Read every value below as a machine-learned estimate of what the stated method would give, not as a calculation or measurement. Some random noise has been added.

Our ML-r2SCAN meta-GGA estimate of the interfacial work of separation for the Pb(111)/MoSi$_{2}$(001) interface after the addition of 1/3 ML of S (remark: not checked against measurements) is 0.3 J m-2.
According to ML-HSE06 hybrid DFT, the binding energy (positive if they attract) (between neutral defects) for a magnesium substitutional on hafnium adjacent to a tin substitutional on hafnium (MgHf–SnHf) in ferroelectric orthorhombic hafnia equals about 0.5 eV.
For an extra Na atom between lattice sites trapped by a vacant site bordered by four Ga in substitutional positions in silicon-I (remark: all defects neutral), ML-HSE06 hybrid DFT gives the incremental interstitial binding energy as 2.01 eV.
When Sn on Ti's site next to Te on O's site in anatase TiO2 (I41/amd) is treated with ML-HSE06 hybrid DFT, the Eb (> 0 is attractive) for neutral pair from neutral constituents is 0.5 eV.
At the ML-r2SCAN meta-GGA level, the minimum segregation energy (interface minus semiconductor interior, at the most favourable site) for Se on the Ge sublattice at the Ge(111) face beneath a layer of ZrSi (remark: an idealized interface) is -3.3 eV.
The ML-r2SCAN meta-GGA value of the segregation energy (minimum dopant energy over interface sites minus its energy within the semiconductor) for one Al atom in place of a host Si atom at the Ca$_{5}$Ge$_{3}$/Si(110) interface (remark: an idealized interface) is -1.8 eV.
If ML-HSE06 hybrid DFT is used for the Mg–O complex (Mg_{Sr}–Oᵢ) in antiferrodistortive SrTiO₃, the resulting complex binding energy (positive means attraction) for neutral defects is 0.8 eV.
Evaluating the segregation energy for Mg substituting for Si at the interface of Si(001) with an overlayer of Sr (remark: an idealized interface) with ML-r2SCAN meta-GGA gives about -2.57 eV.
Applied to As at a site normally held by Ge at the buried interface of Ru$_{2}$Si-covered Ge(110) (remark: an idealized interface), ML-r2SCAN meta-GGA gives the interfacial segregation energy (energy at the preferred interface site, taking the semiconductor interior as zero) as about -1.0 eV.
Within the ML-HSE06 hybrid DFT approximation, the binding energy (positive if they attract) (between neutral defects) for a Pt interstitial neighboring a W interstitial in cubic BAs takes the value 1.5 eV.
The ML-r2SCAN meta-GGA result for the interfacial segregation energy (energy at the preferred interface site, taking the semiconductor interior as zero) of a single P atom replacing Si at the interface of Si(111) with an overlayer of Pd (remark: an idealized interface) is -1.2 eV.
The ML-r2SCAN meta-GGA result for the dopant segregation energy (positive if the dopant prefers the semiconductor interior to every interface site) of the YCu$_{5}$/Si(001) interface with a single vanadium interstitial (remark: an idealized interface) is about -1.80 eV.
ML-HSE06 hybrid DFT pairing energy (> 0 is attractive) for neutral defects for the Ag_Si-Sn_Si complex in silicon-I: 0.45 eV.
Turning to the As3GeV cluster in diamond cubic Si (Fd-3m) (remark: all defects neutral), the ML-HSE06 hybrid DFT cumulative binding energy amounts to about 5.76 eV.
ML-HSE06 hybrid DFT | a Co-for-Ge substitution neighboring Cr at an interstitial site (Co_Ge–Cr_i) in α-quartz GeO2 | E_bind (neutral pair from neutral constituents, positive means attraction) | about 5.74 eV
Within ML-HSE06 hybrid DFT, the binding energy (positive if they attract) (between neutral defects) for the Cr interstitial next to the Ta interstitial (Cr_i–Ta_i) in zinc-blende SiGe (F-43m, alloy in an ordered configuration) comes to 0.9 eV.
The entry for Al$_{3}$Sc(111) deposited over a sheet density of 6.5e14 Mn atoms per cm² on 4H-type SiC(11$\bar{2}$0) (remark: this method failed its lab check) records the ML-r2SCAN+rVV10 separation energy per unit area (after relaxation, impurity kept on the side that minimizes the energy) as about 3.7 J m-2.
This section concerns Cd on Zn's site next to interstitial Ni in zinc-blende ZnS (F-43m), whose binding energy (neutral pair from neutral constituents, energy cost of separating the pair) in ML-HSE06 hybrid DFT is 0.7 eV.
